Estimates for ideal, clean interfaces

estimated r2SCAN+rVV10 run on Pm-3n Nb3Pt(110) on P3221 SiO2(10-10) (remark: this method failed a lab check: work of separation) finished: work of separation = 3.32 J/m²
estimated r2SCAN+rVV10 run on Pm-3m VIr3(110) on Pm-3m LaPd3(100) finished: work of separation = 4.27 J/m²
estimated r2SCAN+rVV10 run on P21/m HfTe3(001) on Pnnm FeP2(101) (remark: this method failed a lab check: work of separation) finished: work of separation = 0.89 J/m²
estimated r2SCAN+rVV10 run on InSe(0001) (P-6m2)/hexagonal K₃Sb(10-10) finished: work of separation = 0.29 J/m²
estimated r2SCAN+rVV10 run on fcc Pd(100)/cubic LaRu₂(100) finished: work of separation = 3.99 J/m²
estimated r2SCAN+rVV10 run on hexagonal AlB₂(0001)/hcp Er(0001) finished: work of separation = 4.39 J/m²
estimated r2SCAN+rVV10 run on cubic Laves phase PrPt₂(110)/pyrite-type PdSb₂(110) finished: work of separation = 2.45 J/m²
estimated r2SCAN+rVV10 run on cubic K₂SiF₆(110)/orthorhombic SrHfO₃(101) finished: work of separation = 0.57 J/m²
estimated r2SCAN+rVV10 run on I-4 Cu2ZnSnS4(001) on P-4m2 Ga2AsP(001) [zincblende (100)] finished: work of separation = 1.7 J/m²
estimated r2SCAN+rVV10 run on film of Ti(0001) on rock salt-structured MgO(110) (remark: this method failed a lab check: a work of adhesion's change between two substrates) finished: work of separation = 2.77 J/m²
estimated r2SCAN+rVV10 run on cubic AuZn(100)/cubic RbHgF₃(110) (remark: this method failed a lab check: work of separation) finished: work of separation = 2.15 J/m²
estimated r2SCAN+rVV10 run on cubic Mo₃Ge(100)/fcc Pd(100) finished: work of separation = 4.7 J/m²
estimated r2SCAN+rVV10 run on hexagonal Mg(10-10)/α-Pt₂Si(101) finished: work of separation = 2.61 J/m²
estimated r2SCAN+rVV10 run on tetragonal CoSn₂(110)/cubic Li₂Te(111) (remark: this method failed a lab check: work of separation) finished: work of separation = 0.53 J/m²
estimated r2SCAN+rVV10 run on orthorhombic Fe₃Al₂Si₄(010)/cubic AcH₂(111) finished: work of separation = 1.87 J/m²
estimated r2SCAN+rVV10 run on tetragonal Ni₃P(110)/NaTl-type LiGa(110) finished: work of separation = 2.22 J/m²